Machine-learning estimates, not calculations

estimated r²SCAN+rVV10 predicts that orthorhombic Zr2Se (100) with a tetragonal CrO2 (100) overlayer has a work of separation W_sep of 2.51 J/m².

estimated r²SCAN+rVV10 gives hexagonal BaAl2O4 (0001) with a cubic Ta (110) overlayer (remark: this method failed a lab check: work of separation) a work of separation W_sep of 1.75 J/m².

estimated r²SCAN+rVV10 gives Os(0001) on MgF2(110) (rutile structure) (remark: this method failed a lab check: a work of adhesion's change between two substrates) a work of separation W_sep of 0.71 J/m².

estimated r²SCAN+rVV10 predicts that cubic K (100) with a hexagonal Ti3AlC2 (0001) overlayer has a work of separation W_sep of 0.88 J/m².

estimated r²SCAN+rVV10 gives tetragonal CaCrO4 (100) with an orthorhombic Y4C5 (010) overlayer (remark: this method failed a lab check: work of separation) a work of separation W_sep of 2.92 J/m².

estimated r²SCAN+rVV10 predicts that tetragonal TeO2 (100) with a hexagonal Ta2AlC (0001) overlayer (remark: this method failed a lab check: work of separation) has a work of separation W_sep of 4.85 J/m².

estimated r²SCAN+rVV10 predicts that orthorhombic Zr3AlN (001) with a cubic Au (111) overlayer has a work of separation W_sep of 3.26 J/m².

estimated r²SCAN+rVV10 predicts that Pb (111)/Y2SiO5 (001) (X2 oxyorthosilicate structure) (remark: this method failed a lab check: a work of adhesion's change between two substrates) has a work of separation W_sep of 0.6 J/m².

estimated r²SCAN+rVV10 gives cubic SrTiO3 (100) with a cubic NdTe (100) overlayer (remark: this method failed a lab check: work of separation) a work of separation W_sep of 1.16 J/m².

estimated r²SCAN+rVV10 predicts that cubic ThO2 (111) with an InSe (0001) (P63/mmc) overlayer has a work of separation W_sep of 0.48 J/m².

estimated r²SCAN+rVV10 gives orthorhombic Ca2SnO4 (010) with a hexagonal Co (10-11) overlayer (remark: this method failed a lab check: work of separation) a work of separation W_sep of 2.23 J/m².

estimated r²SCAN+rVV10 predicts that monoclinic Al2O3 (100) with an orthorhombic SrHfO3 (010) overlayer has a work of separation W_sep of 2.12 J/m².

estimated r²SCAN+rVV10 predicts that tetragonal Pt2Si (101) with a tetragonal Sr2Nb5O9 (001) overlayer has a work of separation W_sep of 1.71 J/m².

estimated r²SCAN+rVV10 gives cubic Nb3Au (110) with a tetragonal Sn (110) overlayer a work of separation W_sep of 3.11 J/m².

estimated r²SCAN+rVV10 gives orthorhombic KAuO2 (011) with a rhombohedral KSmS2 (0001) overlayer a work of separation W_sep of 0.36 J/m².

estimated r²SCAN+rVV10 predicts that rhombohedral Al4C3 (0001) with a rhombohedral YOF (0001) overlayer has a work of separation W_sep of 0.49 J/m².

estimated r²SCAN+rVV10 gives P63/mmc Tm(0001) on P213 RhSi(110) a work of separation W_sep of 3.72 J/m².

estimated r²SCAN+rVV10 gives trigonal V6C5 (0001) with a hexagonal Cr2AlC (0001) overlayer a work of separation W_sep of 6.36 J/m².

estimated r²SCAN+rVV10 gives Be (0001)/WC-terminated W2C (110) (ζ-Fe2N structure) (remark: this method has passed no lab check, and failed one on pairs that react) a work of separation W_sep of 3.75 J/m².

estimated r²SCAN+rVV10 gives Fm-3m LaH2(110) on Fm-3m MgO(100) (remark: this method failed a lab check: work of separation) a work of separation W_sep of 0.68 J/m².

estimated r²SCAN+rVV10 predicts that cubic Ag (111) with a cubic K (100) overlayer has a work of separation W_sep of 0.88 J/m².

estimated r²SCAN+rVV10 predicts that Pt3Sn(111) on Si-ended La2SiO5(010) (X1 oxyorthosilicate structure) (remark: this method failed a lab check: a work of adhesion's change between two substrates) has a work of separation W_sep of 0.9 J/m².

estimated r²SCAN+rVV10 predicts that cubic Co3O4 (111) with a hexagonal V2AlC (0001) overlayer (remark: this method failed a lab check: work of separation) has a work of separation W_sep of 4.59 J/m².

estimated r²SCAN+rVV10 gives tetragonal Ba2OTe (001) with an orthorhombic Ca2Si (001) overlayer a work of separation W_sep of 0.49 J/m².